Machine-learning estimates, not calculations

BiPO4(10-10) deposited on KAs(001) by ML-r²SCAN+rVV10 -> work of separation 1.15 J/m²
RuO2(110) deposited on TbMg(110) by ML-r²SCAN+rVV10 -> work of separation 5.48 J/m²
Cu2GeTe3(121) deposited on Cu3Sn(100) by ML-r²SCAN+rVV10 -> work of separation 1.19 J/m²
AuSn(0001) deposited on δ-NbN(100) by ML-r²SCAN+rVV10 -> work of separation 1.4 J/m²
TiAl(101) on MgGa2O4(001) (spinel structure) by ML-r²SCAN+rVV10 (remark: this method failed a lab check: a work of adhesion's change between two substrates) -> work of separation 1.27 J/m²
Pm-3m HfRu(110) on P-31c Ti3O(10-10) by ML-r²SCAN+rVV10 -> work of separation 3.65 J/m²
Nb(100) deposited on ScB2(0001) by ML-r²SCAN+rVV10 -> work of separation 7.07 J/m²
Y2BiO2(103) deposited on NbGa3(112) by ML-r²SCAN+rVV10 -> work of separation 1.42 J/m²